{"formula": "RuAuCuSn", "sg": "F-43m", "xc": "ML-r2SCAN", "reflectance at 550 nm [%]": 47.2}
{"formula": "cubic TiTaNbIr", "sg": "#216", "xc": "ML-r2SCAN", "reflectance at 550 nm [%]": 63.0}
{"formula": "cubic MgNi2Ga", "sg": "#225", "xc": "ML-r2SCAN", "reflectance at 550 nm [%]": 45.9}
{"formula": "Sc2Rh5Si4", "sg": "Fmmm", "xc": "ML-r2SCAN", "reflectance at 550 nm [%]": 50.5}